Provenance: each value below was estimated by a machine-learned model emulating the named method, and none was calculated or measured. Some random noise has been added.

Result for Au on Ga's site next to interstitial Na in CuAu-I ordered InGaAs2 (P-4m2, an ordered alloy), surrogate DFT-HSE06 level, binding energy of the complex (neutral defects, positive means attraction): about 1.09 eV.
With surrogate DFT-HSE06, the association energy (positive if bound) for neutral defects for Auᵢ–La_Mg in MgO is about 4.5 eV.
With surrogate DFT-HSE06, the binding energy for neutral defects (positive if bound) for the C-Si pair (C_In–Si_O) in cubic indium(III) oxide is 3.8 eV.
We consider the Pd(B)–Fe(B) complex in zinc-blende boron monoarsenide, for which the surrogate DFT-HSE06 binding energy (positive if they attract) (between neutral defects) is 0.6 eV.
System: a Fe interstitial complexed with Y on the La site in hexagonal La<sub>2</sub>O<sub>3</sub>; functional: surrogate DFT-HSE06; binding energy E<sub>b</sub> for neutral defects (energy cost of separating the pair): 0.81 eV.
Note that the surrogate DFT-HSE06 association energy for neutral pair from neutral constituents (energy released on pairing) for Se on C's site next to interstitial N in C (Fd-3m) is 3.8 eV.
Entry for the nearest-neighbour configuration of a single Ru adatom and a single C adatom in ML MoTe₂: surrogate DFT-HSE06 pair dissociation energy (energy needed to split the neutral pair into isolated neutral defects) = 0.4 eV.
Property: pair binding energy (positive if bound) for neutral defects; system: an O self-interstitial adjacent to the Li interstitial (O$_{\mathrm{i}}$–Li$_{\mathrm{i}}$) in tetragonal germanium oxide; surrogate DFT-HSE06 value: 2.1 eV.
With surrogate DFT-HSE06, the binding energy (positive if they attract) (between neutral defects) for the Ta_Si-Be_Si complex in 3C-carborundum is 2.3 eV.
